Estimates for ideal, clean interfaces

We ran estimated r2SCAN+rVV10 on BaSb2O6(11-20)/PdF4(100) and found that its work of separation W_sep is 2.08 J m-2.
When the Sr(001)/rock salt-structured KCl(110) interface is calculated with estimated r2SCAN+rVV10 (remark: this method failed a lab check: a work of adhesion's change between two substrates), the work of separation W_sep is 0.36 J m-2.
When P63/mcm Hf5Si3(0001) on I222 Ag2BaSnS4(010) is calculated with estimated r2SCAN+rVV10 (remark: this method failed a lab check: work of separation), the work of separation W_sep is 2.59 J m-2.
We ran estimated r2SCAN+rVV10 on LaPd3(100)/GaAs(110) (remark: this method failed a lab check: work of separation) and found that its work of separation W_sep is 2.01 J m-2.
When Pbam Ru5Si3(100) on P63/mmc Tc(10-11) is calculated with estimated r2SCAN+rVV10, the work of separation W_sep is 5.21 J m-2.
When PdGe(101)/hexagonal CdSe(10-10) is calculated with estimated r2SCAN+rVV10 (remark: this method failed a lab check: work of separation), the work of separation W_sep is 1.14 J m-2.
When NbRh3(111)/cubic HfO2(111) is calculated with estimated r2SCAN+rVV10 (remark: this method failed a lab check: work of separation), the work of separation W_sep is 1.63 J m-2.
We ran estimated r2SCAN+rVV10 on I41md NbAs(101) on Pm-3m TiRu(100) and found that its work of separation W_sep is 3.88 J m-2.
We ran estimated r2SCAN+rVV10 on AlInN2(110) [wurtzite (10-10)]/Bi2O2Se(112) and found that its work of separation W_sep is 1.83 J m-2.
We ran estimated r2SCAN+rVV10 on the Al3Sc(111)/anti-rutile-structured Ti2N(110) interface (remark: this method has passed no lab check, and failed one on pairs that react) and found that its work of separation W_sep is 2.96 J m-2.
When Ni3Si(110)/YZn(110) is calculated with estimated r2SCAN+rVV10, the work of separation W_sep is 4.43 J m-2.
When CuTe(001)/Cu2HgSiTe4(001) is calculated with estimated r2SCAN+rVV10 (remark: this method failed a lab check: work of separation), the work of separation W_sep is 0.3 J m-2.
We ran estimated r2SCAN+rVV10 on LaGa2(10-11)/InGaO3(0001) (remark: this method failed a lab check: work of separation) and found that its work of separation W_sep is 2.43 J m-2.
We ran estimated r2SCAN+rVV10 on SmRh(110)/trigonal La2O3(01-11) (remark: this method failed a lab check: work of separation) and found that its work of separation W_sep is 1.43 J m-2.
When CoAl(100)/LuPd(111) is calculated with estimated r2SCAN+rVV10, the work of separation W_sep is 4.01 J m-2.
When Pm-3m TiRu(110) on Fm-3m AcH2(111) is calculated with estimated r2SCAN+rVV10, the work of separation W_sep is 2.25 J m-2.
We ran estimated r2SCAN+rVV10 on the In(101)/anti-rutile-structured Ti2N(110) interface (remark: this method has passed no lab check, and failed one on pairs that react) and found that its work of separation W_sep is 2.73 J m-2.
When KHgF3(110)/Li2Te(110) is calculated with estimated r2SCAN+rVV10, the work of separation W_sep is 1.6 J m-2.
When TiSi(001)/NbSi2(10-10) is calculated with estimated r2SCAN+rVV10, the work of separation W_sep is 3.29 J m-2.
We ran estimated r2SCAN+rVV10 on CuAl2(101)/Pb(111) and found that its work of separation W_sep is 1.38 J m-2.
When WP2(111)/HfSi(001) is calculated with estimated r2SCAN+rVV10, the work of separation W_sep is 2.59 J m-2.
When IrGe4(10-10)/CaCd2P2(10-11) is calculated with estimated r2SCAN+rVV10 (remark: this method failed a lab check: work of separation), the work of separation W_sep is 1.21 J m-2.
When TiSi2(001) (Fddd)/SmRh(111) is calculated with estimated r2SCAN+rVV10, the work of separation W_sep is 3.68 J m-2.
When Sb2Te(0001)/MoN(10-11) is calculated with estimated r2SCAN+rVV10, the work of separation W_sep is 1.51 J m-2.